Surrogate-model predictions for materials that may not exist (not simulated directly):

ML-DFT-r2SCAN run on BaLaZn4 (space group Imm2) finished: dip position in the reflection spectrum = 599 nm
ML-DFT-r2SCAN run on Mg2AgPd4Al (space group R-3m) finished: dip position in the reflection spectrum = 421 nm
ML-r2SCAN+rVV10 run on cubic BeNNd₃ (space group Pm3̄m, cubic) finished: dip position in the reflection spectrum = 583 nm
ML-DFT-r2SCAN run on tetragonal AgAs₄Ca₂Zn₃ (space group P4̄m2, tetragonal) finished: dip position in the reflection spectrum = 647 nm
ML-DFT-r2SCAN run on CaNiZn2In (space group Imm2) finished: dip position in the reflection spectrum = 501 nm
ML-DFT-r2SCAN run on Yb2NiGa7 (space group P4mm) finished: dip position in the reflection spectrum = 601 nm
ML-DFT-r2SCAN run on cubic Cu₂FeLa₂Ni₄Y (space group F4̄3m, cubic) finished: dip position in the reflection spectrum = 503 nm
ML-DFT-r2SCAN run on tetragonal CTcZn (space group P4/nmm, tetragonal) finished: dip position in the reflection spectrum = 544 nm
ML-r2SCAN+rVV10 run on orthorhombic MnSbSe₄Sn (space group Imma, orthorhombic) finished: dip position in the reflection spectrum = 581 nm
ML-DFT-r2SCAN run on tetragonal Ag₃Al₄Ca₂Zn (space group P4̄m2, tetragonal) finished: dip position in the reflection spectrum = 446 nm
ML-r2SCAN+rVV10 run on orthorhombic ClGa₂Hg (space group Cmcm, orthorhombic) finished: dip position in the reflection spectrum = 507 nm
ML-DFT-r2SCAN run on monoclinic CeLa₂N₄Y (space group P2/m, monoclinic) finished: dip position in the reflection spectrum = 611 nm
ML-DFT-r2SCAN run on cubic KPt₄Th (space group F4̄3m, cubic) finished: dip position in the reflection spectrum = 492 nm
ML-DFT-r2SCAN run on cubic S₈Sc₆Y (space group Fm3̄m, cubic) finished: dip position in the reflection spectrum = 511 nm
ML-DFT-r2SCAN run on orthorhombic BiSr₅ (space group Cmmm, orthorhombic) finished: dip position in the reflection spectrum = 499 nm
ML-DFT-r2SCAN run on tetragonal WZn₃ (space group P4/mmm, tetragonal) finished: dip position in the reflection spectrum = 574 nm